Surrogate-model predictions

compound	theory	W_sep [J m⁻²]
Sr₂PdO₃ (001) on a BaNb₂O₆ (010) substrate	surrogate r2SCAN+rVV10	0.64
TmTl (111) on a ZrRu (110) substrate	surrogate r2SCAN+rVV10	2.8